ML-DFT (r2SCAN) gives Rb₃Sb₄As₂P₃O₂₄ in Pnma an ion-clamped dielectric constant (r²SCAN) of 2.88.

ML-DFT (r2SCAN) gives a neutral yttrium monovacancy (V(Y)) in Y₂O₃ in Ia-3 (Y-rich) an E_f of 14.13 eV.